Surrogate-model predictions

| formula | theory | remark | ideal work of separation [J/m2] |
|---|---|---|---|
| AlP(111)A/ZrMo₂O₈(201̄) stack | surrogate r2SCAN+rVV10 | - | 1.5 |
| Cu₂GeTe₃(121)/cubic CdSe(110) stack | surrogate r2SCAN+rVV10 | this method failed a lab check: work of separation | 0.4 |
| TaAs(103)/TiC(100) stack | surrogate r2SCAN+rVV10 | - | 1.3 |
| Mg(101̄0)/SrAl₄O₇(110) stack | surrogate r2SCAN+rVV10 | this method failed a lab check: work of separation | 1.3 |
| PmPo(100)/Ru₇B₃(101̄0) stack | surrogate r2SCAN+rVV10 | - | 2.8 |
| IrO₂(101)/Pd(110) stack | surrogate r2SCAN+rVV10 | - | 2.3 |
| NbP(001)/NbO(100) stack | surrogate r2SCAN+rVV10 | - | 3.9 |
| Nb₃Ge(100)/LaCu₂(0001) stack | surrogate r2SCAN+rVV10 | - | 3.6 |
| Os(101̄1)/NdPt₂(110) stack | surrogate r2SCAN+rVV10 | - | 4.1 |
| P4/mmm CoPt(001) on P-3m1 Sc2C(0001) | surrogate r2SCAN+rVV10 | - | 4 |
| t-ZrO₂(001)/Fe₂O₃(0001) stack | surrogate r2SCAN+rVV10 | - | 1.2 |
| Ti₃Ge(101)/monoclinic MoO₂(100) stack | surrogate r2SCAN+rVV10 | - | 3.3 |
| PdSb₂(110)/SrSe(100) stack | surrogate r2SCAN+rVV10 | this method failed a lab check: work of separation | 0.6 |
| Im-3m Li(110) on I-42d CuBS2(101) | surrogate r2SCAN+rVV10 | this method failed a lab check: work of separation | 1.6 |
| PrB₆(111)/TiC(100) stack | surrogate r2SCAN+rVV10 | - | 1.9 |
| Im-3m Mo(110) on I-4 ZnGa2S4(100) | surrogate r2SCAN+rVV10 | this method failed a lab check: work of separation | 2.1 |
| monoclinic MoO₂(100)/CaGeN₂(100) stack | surrogate r2SCAN+rVV10 | this method failed a lab check: work of separation | 2.2 |
| P63mc AlN(11-20) on Cmce KO(111) | surrogate r2SCAN+rVV10 | - | 0.4 |
| LaCd(100)/V₃B₂(201) stack | surrogate r2SCAN+rVV10 | - | 2.7 |
| Fm-3m Rh2P(111) on P6222 TaGe2(10-10) | surrogate r2SCAN+rVV10 | - | 3.2 |
| LiPd(101̄0)/B₆As(011̄2) stack | surrogate r2SCAN+rVV10 | this method failed a lab check: work of separation | 2.9 |
| Pt₃Ge(101)/Ta(110) stack | surrogate r2SCAN+rVV10 | - | 5.1 |
| Ta(110)–VC(001) (rock salt type) interface | surrogate r2SCAN+rVV10 | this method has passed no lab check, and failed one on pairs that react | 4.6 |
| ZrSi(111)/Al(111) stack | surrogate r2SCAN+rVV10 | - | 2.1 |
| TiAl(110)/CaMg₂Bi₂(0001) stack | surrogate r2SCAN+rVV10 | this method failed a lab check: work of separation | 1.4 |
| VH₂(110)/InTaO₄(110) stack | surrogate r2SCAN+rVV10 | this method failed a lab check: work of separation | 2 |
| TaB(111)/AlSb(110) stack | surrogate r2SCAN+rVV10 | this method failed a lab check: work of separation | 2.1 |
| Sn(101)/MoB(001) stack | surrogate r2SCAN+rVV10 | - | 2.3 |
| Cu₃Au(111)–LiGaO₂(100) (β-NaFeO2 type) interface | surrogate r2SCAN+rVV10 | this method failed a lab check: a work of adhesion's change between two substrates | 1.5 |
| PdAs₂(100)/TiRu(100) stack | surrogate r2SCAN+rVV10 | - | 3.5 |
| WS₂(0001)/4H SiC(0001)B stack | surrogate r2SCAN+rVV10 | - | 0.6 |
| Y(0001) on Si-ended RuSi(111) (caesium chloride structure) | surrogate r2SCAN+rVV10 | this method has passed no lab check, and failed one on pairs that react | 3.6 |